Estimates, from a fitted model

Table. ML-estimated bulk modulus [GPa].
NaGaSi3O8 59
Ti3Pt0.25Au0.75 154
SrSb2O4 (P42/mbc, No. 135) 33.4
Ti2Br 53
Zr0.91Y0.09O1.971 183
TaNaI6 10.6
Al0.1Fe0.9O2H 135
PbS2 56